Estimated by a model fitted to DFT

ML-r2SCAN+rVV10 gives a Re(0001) coating on CoSi(110) (remark: this method has passed no lab check, and failed one on pairs that react) a work of separation of 4.09 J/m^2. ML-r2SCAN+rVV10 predicts that ZrSiS(001) grown on VB(111) has a work of separation of 1.5 J/m^2. ML-r2SCAN+rVV10 gives Pm-3m RuAl(100) on F-43m InSb(110) (remark: this method failed a lab check: work of separation) a work of separation of 3.09 J/m^2. ML-r2SCAN+rVV10 predicts that Al(111) grown on Ag(110) has a work of separation of 1.84 J/m^2. ML-r2SCAN+rVV10 gives AgCuS(001) grown on AlAs(111)A a work of separation of 2.07 J/m^2. ML-r2SCAN+rVV10 gives R-3c Ga2O3(01-12) on P-43m Cu3NbS4(110) a work of separation of 0.75 J/m^2. ML-r2SCAN+rVV10 gives AuSn(0001) grown on RuO2(100) a work of separation of 1.36 J/m^2. ML-r2SCAN+rVV10 predicts that a La(001) coating on RuSi(110) (remark: this method has passed no lab check, and failed one on pairs that react) has a work of separation of 2.54 J/m^2.